Surrogate-model predictions for materials that may not exist (not simulated directly)

Q: What does ML-r2SCAN+rVV10 give for Ag$_{2}$BrF(H$_{2}$O) (2L) (remark: this method failed a lab check)?
A: The work of separation is 0.571 J m⁻².

Task: estimate the ML-DFT (r2SCAN) result for Lu$_{3}$Ta$_{2}$Zn$_{3}$Fe$_{4}$C$_{4}$ (space group C2/c).
Answer: predicted bandgap energy 0.00 eV

Q: What does ML-r2SCAN+rVV10 give for the TaB(111) (CrB type)–CuPd(110) interface (remark: this method failed a lab check)?
A: The work of separation is 4.12 J m⁻².

Task: estimate the ML-DFT (r2SCAN) result for the (11-22) surface of LiAlH4 (space group P3m1) (from the bulk band edges).
Answer: ionisation energy 6.78 eV

Task: estimate the ML-r2SCAN+U result for Fe$_{2}$(SeO$_{4}$)$_{3}$ (space group R$\bar{3}$) (T = 300 K).
Answer: lattice thermal conductivity κ$_{l}$ in the absence of isotopic disorder 1.32 W m-1 K-1

Task: estimate the ML-DFT (r2SCAN) result for a (11$\bar{2}$)-oriented Lu$_{5}$Rh$_{2}$O$_{12}$ surface (space group C2/m).
Answer: E$_{vac}$ − E$_{F}$ 5.43 eV

Task: estimate the ML model of a dielectric-dependent hybrid+SOC result for Ba$_{0.5}$Sr$_{0.5}$Zr$_{0.25}$Hf$_{0.75}$O$_{3}$/LaScO$_{3}$ grown on PbZr$_{0.75}$Sn$_{0.25}$O$_{3}$(001) (remark: this method failed a lab check).
Answer: barrier height for holes going from Ba$_{0.5}$Sr$_{0.5}$Zr$_{0.25}$Hf$_{0.75}$O$_{3}$ to LaScO$_{3}$ -0.47 eV

Q: What does ML-DFT (r2SCAN) give for Ba$_{2}$Ag$_{2}$Zn$_{15}$ (space group R$\bar{3}$m)?
A: The modulus of rigidity (G) is 29.8 GPa.